Estimated by a model fitted to DFT

Task: estimate the ML-estimated r²SCAN+rVV10 result for the MgB2 (0001) (P6/mmm)/BaS (100) (Fm-3m) interface (remark: this method failed a lab check: work of separation).
Answer: work of separation 0.77 J/m²

Task: estimate the ML-estimated r²SCAN+rVV10 result for the NiS (02-21) (R3m)/MoP2 (111) (Cmc2_1) interface.
Answer: work of separation 2 J/m²

Task: estimate the ML-estimated r²SCAN+rVV10 result for Fm-3m Cu(111) on F-43m GaP(110) (remark: this method failed a lab check: work of separation).
Answer: work of separation 1.77 J/m²

Q: What does ML-estimated r²SCAN+rVV10 give for the ZrB2 (10-11) (P6/mmm)/Rb2P3 (001) (Fmmm) interface (remark: this method failed a lab check: work of separation)?
A: The work of separation is 0.49 J/m².

Q: What does ML-estimated r²SCAN+rVV10 give for P3121 GeO2(10-10) on P42/mnm ZnF2(101)?
A: The work of separation is 2.21 J/m².

Task: estimate the ML-estimated r²SCAN+rVV10 result for the Hf2N2S (0001) (P-3m1)/PtF4 (010) (Fdd2) interface.
Answer: work of separation 1.33 J/m²

Q: What does ML-estimated r²SCAN+rVV10 give for the Nb2Se3 (10-1) (P2_1/m)/Ge (110) (Fd-3m) interface (remark: this method failed a lab check: work of separation)?
A: The work of separation is 0.88 J/m².

Task: estimate the ML-estimated r²SCAN+rVV10 result for I4/mcm Zr2Ni(110) on F-43m GaSb(100) (remark: this method failed a lab check: work of separation).
Answer: work of separation 3.19 J/m²

Q: What does ML-estimated r²SCAN+rVV10 give for Rh (001)/Cu2O (111) (cuprite structure) (remark: this method failed a lab check: a work of adhesion's change between two substrates)?
A: The work of separation is 2.62 J/m².

Task: estimate the ML-estimated r²SCAN+rVV10 result for the NbP (103) (I4_1md)/Ni3C (10-14) (R-3c) interface.
Answer: work of separation 3.87 J/m²

Q: What does ML-estimated r²SCAN+rVV10 give for Al (111)/CoSi (001) (FeSi structure) (remark: this method has passed no lab check, and failed one on pairs that react)?
A: The work of separation is 2.74 J/m².

Q: What does ML-estimated r²SCAN+rVV10 give for the WSi2 (101) (I4/mmm)/Ag (100) (Fm-3m) interface?
A: The work of separation is 2.31 J/m².

Task: estimate the ML-estimated r²SCAN+rVV10 result for the Mo (100) (Im-3m)/CuAu3 (100) (Pm-3m) interface.
Answer: work of separation 3.64 J/m²

Q: What does ML-estimated r²SCAN+rVV10 give for the ZrC (100) (Fm-3m)/Be (0001) (P6_3/mmc) interface?
A: The work of separation is 2.3 J/m².

Q: What does ML-estimated r²SCAN+rVV10 give for the V2GaC (0001) (P6_3/mmc)/Ba2CaWO6 (110) (I4/m) interface (remark: this method failed a lab check: work of separation)?
A: The work of separation is 2.39 J/m².

Q: What does ML-estimated r²SCAN+rVV10 give for the Ni3Sn4 (100) (C2/m)/Ni (111) (Fm-3m) interface?
A: The work of separation is 3.11 J/m².

Q: What does ML-estimated r²SCAN+rVV10 give for Fddd Ag2SO4(111) on P63/m Si3N4(11-20)?
A: The work of separation is 1.41 J/m².

Q: What does ML-estimated r²SCAN+rVV10 give for Ni(111) on YAlO3(100) (orthorhombic perovskite structure) (remark: this method failed a lab check: a work of adhesion's change between two substrates)?
A: The work of separation is 1.51 J/m².

Task: estimate the ML-estimated r²SCAN+rVV10 result for the Zr5Ge3 (10-10) (P6_3/mcm)/TiW (110) (Fd-3m) [bcc (110)] interface.
Answer: work of separation 4.37 J/m²

Q: What does ML-estimated r²SCAN+rVV10 give for La (111)/ZrO2 (100) (polar orthorhombic hafnia structure) (remark: this method failed a lab check: a work of adhesion's change between two substrates)?
A: The work of separation is 1.8 J/m².

Q: What does ML-estimated r²SCAN+rVV10 give for the Ga (001) (Cmce)/ErSb (100) (Fm-3m) interface?
A: The work of separation is 1.1 J/m².

Q: What does ML-estimated r²SCAN+rVV10 give for the Cr3C (011) (Pnma)/CoPt (001) (P4/mmm) interface?
A: The work of separation is 4.81 J/m².

Q: What does ML-estimated r²SCAN+rVV10 give for the K2PdCl4 (001) (P4/mmm)/BaNiF6 (10-10) (R-3m) interface?
A: The work of separation is 0.6 J/m².

Task: estimate the ML-estimated r²SCAN+rVV10 result for the TiC (100) (Fm-3m)/Ge2Sb2Te5 (0001) (P-3m1) interface (remark: this method failed a lab check: work of separation).
Answer: work of separation 0.44 J/m²